The point defect Sb_{Se} in MoSeS [No. 187] (in the growth that favours it most) was studied in ML-r2SCAN+rVV10 with HSE06 band edges (remark: further charges may be stable), where its formation energy ΔE_f with the Fermi level at the center of the bandgap equals 1.0 eV.
Within an ML model of the study of a defect (r2SCAN, against HSE06's band edges), the point defect Hᵢ in ZnCd₅O₆ [No. 12] (remark: further charges may be stable) is found to have a ΔE_f of the defect at midgap under optimal growth conditions for its formation of -0.4 eV.
The point defect V_{As} in AcAsS [No. 12] (in the growth that favours it most) was studied in ML-r2SCAN+rVV10 with HSE06 band edges (remark: further charges may be stable), where its formation energy ΔE_f with the Fermi level at the center of the bandgap equals 1.1 eV.
Within an ML model of the study of a defect (r2SCAN, against HSE06's band edges), the point defect Hᵢ in ZrBa₂O₄ [No. 139] (remark: further charges may be stable) is found to have a ΔE_f of the defect at midgap under optimal growth conditions for its formation of 0.6 eV.
Within ML-r2SCAN+rVV10 with HSE06 band edges, the point defect Hg_{S} in ordered Mg₀.₂₅Hg₀.₇₅S [No. 215] (in the growth that favours it most) (remark: further charges may be stable) is found to have a formation energy ΔE_f with the Fermi level at the center of the bandgap of 0.7 eV.
Within an ML model of the study of a defect (r2SCAN, against HSE06's band edges), interstitial Ag in Al2HfO5 [Cmcm] (remark: further charges may be stable) is found to have a ΔE_f of the defect at midgap under optimal growth conditions for its formation of 3.1 eV.
Within ML-r2SCAN with HSE06 band edges, the point defect V_{Se} in YSiSe₃ [No. 14] (in the growth that favours it most) (remark: further charges may be stable) is found to have a formation energy ΔE_f with the Fermi level at the center of the bandgap of 1.5 eV.
Within ML-r2SCAN with HSE06 band edges, the point defect Te_{O} in Al₁₄Y₁₆Te₉SO₂₁ [No. 2] (in the growth that favours it most) (remark: further charges may be stable) is found to have a formation energy ΔE_f with the Fermi level at the center of the bandgap of 2.5 eV.
Within ML-r2SCAN with HSE06 band edges, the point defect F_{Se} in PtNa₂Se₂ [No. 36] (in the growth that favours it most) (remark: further charges may be stable) is found to have a formation energy ΔE_f with the Fermi level at the center of the bandgap of 2.4 eV.
The point defect Liᵢ in HfZn₂O₄ [No. 12] was studied in an ML model of the study of a defect (r2SCAN, against HSE06's band edges) (remark: further charges may be stable), where its ΔE_f of the defect at midgap under optimal growth conditions for its formation equals -0.4 eV.
Within ML-r2SCAN with HSE06 band edges, the point defect Er_{Ba} in Hf₃Ba₄O₁₀ [No. 139] (in the growth that favours it most) (remark: further charges may be stable) is found to have a formation energy ΔE_f with the Fermi level at the center of the bandgap of 0.4 eV.
The point defect Hᵢ in PbBaF₆ [No. 148] (in the growth that favours it most) was studied in ML-r2SCAN with HSE06 band edges (remark: further charges may be stable), where its formation energy ΔE_f with the Fermi level at the center of the bandgap equals -0.1 eV.
Within ML-r2SCAN+rVV10 with HSE06 band edges, the point defect Li_{Mg} in ordered Mg₀.₅Zn₀.₅Te [No. 115] (in the growth that favours it most) (remark: further charges may be stable) is found to have a formation energy ΔE_f with the Fermi level at the center of the bandgap of 0.0 eV.
The point defect Naᵢ in PbNa₂O₃ [No. 12] (in the growth that favours it most) was studied in ML-r2SCAN with HSE06 band edges (remark: further charges may be stable), where its formation energy ΔE_f with the Fermi level at the center of the bandgap equals 0.8 eV.
The point defect V_{S} in ScTmS₃ [No. 62] (in the growth that favours it most) was studied in ML-r2SCAN+rVV10 with HSE06 band edges (remark: further charges may be stable), where its formation energy ΔE_f with the Fermi level at the center of the bandgap equals 1.0 eV.
Tm on Y's site in BaY2S4 [Pnma] (in the growth that favours it most) was studied in ML-r2SCAN+rVV10 with HSE06 band edges (remark: further charges may be stable), where its formation energy ΔE_f with the Fermi level at the center of the bandgap equals 0.0 eV.